# Neural-network predictions for possibly hypothetical materials

| Crystal | Functional | Remark | Work per unit area to separate the interface into two free surfaces [J/m^2] |
|---|---|---|---|
| tetragonal XeF2(101) grown on fluorite CaF2(111) | ML-r²SCAN+rVV10 | this method failed a lab check | 0.24 |
| orthorhombic InI(010) grown on rhombohedral Ga2O3(10-11), fit 2 | ML-r²SCAN+rVV10 | this method failed a lab check | 0.64 |
| cubic ZnS(110) grown on tetragonal BaO2(001) | ML-r²SCAN+rVV10 | this method failed a lab check | 0.37 |
| rhombohedral Bi(01-12) grown on cubic Lu2Ti2O7(100) | ML-r²SCAN+rVV10 | this method failed a lab check | 0.37 |
| Cc Cu2SiS3(010) on F-43m GaP(100) | ML-r²SCAN+rVV10 | this method failed a lab check | 1.26 |
| orthorhombic Au2O3(100) grown on cubic TiW(110) [bcc (110)], fit 4 | ML-r²SCAN+rVV10 | this method failed a lab check | 6.49 |
| tetragonal Mo2B(101) grown on zinc-blende ZnTe(100) | ML-r²SCAN+rVV10 | this method failed a lab check | 2.14 |
| cubic Xe(110) grown on hexagonal MoS2(0001), fit 2 | ML-r²SCAN+rVV10 | this method failed a lab check | 0.15 |
| Pm-3m YZn(110) on Pbca PdS2(001) | ML-r²SCAN+rVV10 | this method failed a lab check | 2.24 |
| Pnma AlO2H(100) on P-3m1 MgCl2(0001) | ML-r²SCAN+rVV10 | this method failed a lab check | 0.24 |
| I4/mmm Bi2O2Te(101) on P21/m PbTi3O7(001) | ML-r²SCAN+rVV10 | this method failed a lab check | 0.82 |
| η′-Cu6Sn5(110) grown on orthorhombic Na2S5(011) | ML-r²SCAN+rVV10 | this method failed a lab check | 0.86 |
| cubic ScSb(100) grown on cuprite Cu2O(110), fit 2 | ML-r²SCAN+rVV10 | this method failed a lab check | 1.61 |
| P-3m1 Ta2C(01-11) on Cmcm Ta3N5(110) | ML-r²SCAN+rVV10 | this method failed a lab check | 2.68 |
| bcc Li(110) grown on cubic SiC2N4(110) | ML-r²SCAN+rVV10 | this method failed a lab check | 1.11 |
| rhombohedral Ti5Al2C3(0001) grown on orthorhombic GeSe(100) | ML-r²SCAN+rVV10 | this method failed a lab check | 3.11 |
| monoclinic Al2O3(100) grown on cubic AlP(100) | ML-r²SCAN+rVV10 | this method failed a lab check | 0.79 |
| trigonal V6C5(0001) grown on orthorhombic BaCl2(001) | ML-r²SCAN+rVV10 | this method failed a lab check | 0.66 |
| cubic LaNi2(111) grown on cubic Li2Se(111) | ML-r²SCAN+rVV10 | this method failed a lab check | 0.84 |
| Pm-3m NdB6(111) on Fm-3m TaN(100) | ML-r²SCAN+rVV10 | this method failed a lab check | 1.78 |
| fcc Rh(100) grown on rhombohedral Cs2O(0001) | ML-r²SCAN+rVV10 | this method failed a lab check | 0.74 |
| fcc Al(100) grown on monoclinic PbTi3O7(001) | ML-r²SCAN+rVV10 | this method failed a lab check | 1.24 |
| trigonal PtSe2(0001) grown on 1T-PdTe2(0001) | ML-r²SCAN+rVV10 | this method failed a lab check | 0.42 |
| tetragonal Sn(110) grown on β-SiB3(110) | ML-r²SCAN+rVV10 | this method failed a lab check | 1.93 |
| tetragonal TaP(001) grown on cubic Li3Sb(111), fit 2 | ML-r²SCAN+rVV10 | this method failed a lab check | 1.86 |
| cubic AlP(110) grown on hexagonal MnTe(10-10), fit 3 | ML-r²SCAN+rVV10 | this method failed a lab check | 0.59 |
| P63/mmc Ti2AlN(0001) on Fd-3m MgAl2O4(110) | ML-r²SCAN+rVV10 | this method failed a lab check | 2.30 |
| P63mc CdSe(11-20) on Cmcm MgTi2O5(110) | ML-r²SCAN+rVV10 | this method failed a lab check | 0.42 |
| 4H SiC(10-10) grown on orthorhombic RbO(011) | ML-r²SCAN+rVV10 | this method failed a lab check | 0.50 |
| anti-ThCr2Si2-type La2BiO2(103) grown on fluorite CaF2(110) | ML-r²SCAN+rVV10 | this method failed a lab check | 0.82 |
| cubic MgS(100) grown on cubic AgBr(100) | ML-r²SCAN+rVV10 | this method failed a lab check | 0.60 |
| fcc Cu(100) grown on monoclinic CuNbO3(110) | ML-r²SCAN+rVV10 | this method failed a lab check | 1.23 |